Rough figures, taken from calculations and perturbed at random

[approximate HSE06] m-HfO2, vacancy–Ti complex (VHf–TiHf) (remark: the host may rearrange around Ti_Hf–v_Hf(0); Ti_Hf–v_Hf can rearrange into a lower defect; the host may rearrange around v_Hf(0)): pairing energy (Ti_Hf⁰ + V_Hf⁰ ⇌ (Ti_Hf-V_Hf)⁰, energy released on pairing) = 0.37 eV
[approximate HSE06] w-AlN, H–vacancy complex (H_i–V_N) (remark: the atom fills the vacancy): pairing energy (V_N⁺ + H_i⁺ ⇌ (V_N-H_i)²⁺, energy released on pairing) = 1.54 eV
[approximate HSE06] h-BN (P63/mmc), interstitial H next to interstitial H: pairing energy (H_i⁻ + H_i⁺ ⇌ (H_i-H_i)⁰, energy released on pairing) = 3.15 eV
[approximate HSE06] zircon (ZrSiO4), H–P complex (H_i–P_Si): pairing energy (P_Si⁺ + H_i⁻ ⇌ (P_Si-H_i)⁰, energy released on pairing) = 0.73 eV
[approximate HSE06] InGaZnO4 (P2/m, no. 10), Sn–Li complex (SnGa–LiZn), ordered alloy: pairing energy (E_F at midgap, energy released on pairing) = 0.28 eV
[approximate HSE06] monoclinic Ga2O3, Cl–Be complex (ClO–BeGa): pairing energy (neutral defects, energy released on pairing) = 4.65 eV
[approximate HSE06] diamond cubic Si, Na–Ga complex (Na_i–Ga_Si): pairing energy (Ga_Si⁻ + Na_i⁺ ⇌ (Ga_Si-Na_i)⁰, energy released on pairing) = 0.8 eV
[approximate HSE06] alpha-Al2O3, Y–Si complex (YAl–SiAl): pairing energy (Si_Al⁺ + Y_Al⁰ ⇌ (Si_Al-Y_Al)⁺, energy released on pairing) = 0.09 eV
[approximate HSE06] wurtzite GaN, vacancy–Sc complex (VGa–ScGa) (remark: Sc_Ga–v_Ga can rearrange into a lower defect): pairing energy (Sc_Ga⁰ + V_Ga³⁻ ⇌ (Sc_Ga-V_Ga)³⁻, energy released on pairing) = 0.22 eV
[approximate HSE06] Si2N2O (Cmc21), B on Si's site next to C on N's site (remark: B_Si–C_N can rearrange into a lower defect): pairing energy (B_Si⁻ + C_N⁻ ⇌ (B_Si-C_N)²⁻, energy released on pairing) = -1.11 eV
[approximate HSE06] cubic diamond (C), S–Ge complex (SC–GeC): pairing energy (Ge_C⁰ + S_C²⁺ ⇌ (Ge_C-S_C)²⁺, energy released on pairing) = -0.92 eV
[approximate HSE06] diamond-cubic Ge (Fd-3m), Sb on Ge's site next to Sb on Ge's site: pairing energy (Sb_Ge⁺ + Sb_Ge⁺ + 2 e⁻ ⇌ (Sb_Ge-Sb_Ge)⁰, energy released on pairing) = -0.28 eV